1. Pt$_7$Sr$_2$As in P$\bar{4}$m2, No. 115: ML-r2SCAN interband ε$_2$ at 1.5 eV 27.9
2. In$_7$Ir$_2$Ca in I4/mmm, No. 139: ML-r2SCAN interband ε$_2$ at 1.5 eV 19.5
3. Bi$_2$AlZr$_3$Y$_3$ in P$\bar{6}$2m, No. 189: ML-r2SCAN interband ε$_2$ at 1.5 eV 22.0
4. EuTaZrTiO6 in F-43m: ML-r2SCAN+U interband ε$_2$ at 1.5 eV 4.23
5. In$_{11}$Y$_5$ in Immm, No. 71: ML-r2SCAN interband ε$_2$ at 1.5 eV 30.3
6. Sr$_5$Ag$_6$La$_3$ in Immm, No. 71: ML-r2SCAN interband ε$_2$ at 1.5 eV 15.7
7. ZnPd in P4/mmm, No. 123: ML-r2SCAN interband ε$_2$ at 1.5 eV 11.0
8. AuSn$_3$Cu$_2$O$_9$ in Cmmm, No. 65: ML-r2SCAN interband ε$_2$ at 1.5 eV 1.33
9. Ga$_2$Zn$_5$ in Ibam, No. 72: ML-r2SCAN interband ε$_2$ at 1.5 eV 46.6
10. Au$_2$Zn$_4$Be$_{18}$La$_3$ in Pna2$_1$, No. 33: ML-r2SCAN interband ε$_2$ at 1.5 eV 27.2
11. In$_3$Au$_3$Y in P2$_1$/m, No. 11: ML-r2SCAN interband ε$_2$ at 1.5 eV 34.4
12. Cu2IrGa3 in Pmm2: ML-r2SCAN interband ε$_2$ at 1.5 eV 22.1
13. BaFe2In in P63/mmc: ML-r2SCAN interband ε$_2$ at 1.5 eV 14.5
14. Pd$_2$Ni$_6$LaSrGe$_2$ in P6/mmm, No. 191: ML-r2SCAN interband ε$_2$ at 1.5 eV 24.1
15. AlMgLa$_2$O$_6$ in R$\bar{3}$, No. 148: ML-r2SCAN interband ε$_2$ at 1.5 eV 1.05
16. ZnPt$_2$RhBa in I$\bar{4}$m2, No. 119: ML-r2SCAN interband ε$_2$ at 1.5 eV 22.6
17. MnCoGe$_4$Ir$_2$ in Pm, No. 6: ML-r2SCAN interband ε$_2$ at 1.5 eV 19.7
18. ZrMnNi8Sb3 in C2/m: ML-r2SCAN interband ε$_2$ at 1.5 eV 27.5
19. AuSn$_3$Fe$_{17}$La$_2$ in P222$_1$, No. 17: ML-r2SCAN interband ε$_2$ at 1.5 eV 25.2
20. V5AlSn in P4/mmm: ML-r2SCAN interband ε$_2$ at 1.5 eV 25.9
21. Zr5TcC6 in C2/m: ML-r2SCAN interband ε$_2$ at 1.5 eV 19.2
22. Au$_3$Pd$_6$NiZr$_4$ in Pm, No. 6: ML-r2SCAN interband ε$_2$ at 1.5 eV 20.0
23. SnRh$_5$LaP$_2$ in P4/mmm, No. 123: ML-r2SCAN interband ε$_2$ at 1.5 eV 29.8
24. CaLaMg2Si4Pd2 in Cm: ML-r2SCAN interband ε$_2$ at 1.5 eV 15.8
25. AlCuCa$_2$ in Cmcm, No. 63: ML-r2SCAN interband ε$_2$ at 1.5 eV 17.0
26. Al6Ru5Si in Cmmm: ML-r2SCAN interband ε$_2$ at 1.5 eV 19.1
27. IrAgBr$_2$F$_4$ in P$\bar{1}$, No. 2: ML-r2SCAN interband ε$_2$ at 1.5 eV 2.48
28. GaZn$_2$Y$_2$ in C2/m, No. 12: ML-r2SCAN interband ε$_2$ at 1.5 eV 21.4
29. Au$_{10}$LaSb in Pmmm, No. 47: ML-r2SCAN interband ε$_2$ at 1.5 eV 23.1
30. AlNiZr$_2$ in P2$_1$/m, No. 11: ML-r2SCAN interband ε$_2$ at 1.5 eV 23.7
31. ZnAuBa$_4$ in P4/mmm, No. 123: ML-r2SCAN interband ε$_2$ at 1.5 eV 15.5
32. Cu$_2$Ru$_4$O in Fd$\bar{3}$m, No. 227: ML-r2SCAN interband ε$_2$ at 1.5 eV 52.7